Machine-learning estimates for known or invented materials.

ML-HSE predicts that melt-quenched amorphous Si-La-Ti-O-N (cation ratio Si:La:Ti = 66:25:9, N/(N+O) = 0.27) (remark: a learned potential made the glass) has an estimated E_g (with band tails) of 3.7 eV. ML-HSE06+SOC gives GaAs0.6875Sb0.3125/AlAs0.875P0.125, pseudomorphic on InP(001) (remark: this method failed a lab check) a valence band offset ΔE_v (positive if lower in AlAs0.875P0.125) of 0.8 eV. ML-r²SCAN predicts that crystalline Ta3WC4 deposited on a-HfO2 (remark: a learned potential made the glass; this method failed a lab check) has an effective work function of 4.0 eV. ML-r²SCAN+rVV10 gives Bi5Ga6O36V10 in No. 156 a Drude plasma energy ħΩ_p of 0.5 eV. ML-r²SCAN gives a dilute Ni solute in Pb in Fm-3m a heat of solution with respect to the pure elemental solute of 1.1 eV. ML-r²SCAN+rVV10 gives melt-quenched amorphous Zr-Sr-Hf-Ti-O-N (cation ratio Zr:Sr:Hf:Ti = 54:23:12:11, N/(N+O) = 0.17) (remark: a learned potential made the glass) a Young modulus of 112 GPa. ML-r²SCAN with HSE06 band edges predicts that a vacant magnesium site in Mg4MnSe5 in No. 82 (growth conditions most conducive to defect formation) (remark: further charges may be stable) has a formation energy (E_F = E_g/2) of 1.5 eV. ML-r²SCAN gives Au24Co4Ge5Mn24Si15 in No. 5 a bulk modulus of 116 GPa. ML-r²SCAN predicts that GeTaO4 in C2/m has a bulk modulus of 198 GPa. ML-r²SCAN+rVV10 on a learned potential's paths gives antimony diffusion via vacancies in S3Sb4 in No. 166 (path: the easiest) an activation energy for migration of 0.9 eV. an ML model of a dielectric-dependent hybrid+SOC gives SrHfO3/CaHfO3, pseudomorphic on LSAT(001) (remark: this method failed a lab check) a conduction band offset ΔE_c (positive if lower in SrHfO3) of 0.5 eV. ML-r²SCAN predicts that ZrNi2Si2 on InGaP2 (001) has an areal energy density of the interface of 0.6 J/m². ML-BEEF-vdW, on RPBE's structures gives the (111) surface of HoPd3S4 in Pm-3n a BEEF-vdW oxygen adsorption energy E_ads of 0.7 eV. ML-r²SCAN+U predicts that AgBaF5 in No. 12 has an electron band mass of 5 mₑ. ML-r²SCAN+rVV10 predicts that Ta(110) on MoO2(100) (tugarinovite structure) (remark: this method failed a lab check) has a reversible work per unit area to separate the interface into two free surfaces of 3.3 J/m². an ML model of the study of a defect (r²SCAN+rVV10, against HSE06's band edges) predicts that germanium replacing arsenic in AsS6Sb3 in No. 26 (remark: further charges may be stable) has a ΔE_f of the defect at midgap under optimal growth conditions for its formation of 0.5 eV. ML-r²SCAN predicts that InScSnZn in No. 47 has a Drude plasma energy ħΩ_p of 6.2 eV. ML-r²SCAN+rVV10 gives BeMgSb2Sr in No. 15 (300 K) a monoisotopic lattice thermal conductivity of 2.9 W/mK. ML-r²SCAN with HSE06's shift gives melt-quenched amorphous yttrium hafnium oxide (Hf/(Y+Hf) = 0.12) (remark: a learned potential made the glass; this method failed a lab check) an estimated Tauc-plot optical bandgap of 5.3 eV. ML-HSE gives Cu3O8V9 in No. 113 an estimated energy gap of 0.0 eV. ML-r²SCAN with HSE06 band edges predicts that the strontium self-interstitial in P10Si7Sr in No. 1 (growth conditions most conducive to defect formation) (remark: further charges may be stable) has a formation energy (E_F = E_g/2) of 2.7 eV. an ML model of the study of adsorption in HSE06 (starting from r²SCAN's structures) gives the (201) face of Ba4Mg in No. 12 an oxygen adsorption energy calculated with the HSE06 hybrid functional of -2.4 eV. ML-r²SCAN+rVV10 with HSE06 band edges predicts that the Ti3C2Cl2–SnO monolayer interface (remark: this method failed a lab check) has an electron injection barrier of 2.5 eV. ML-RPBE predicts that the (001) face of Mg2Sb5Te3Y10Zn4 in No. 85 has a N adsorption energy (RPBE) of -0.3 eV.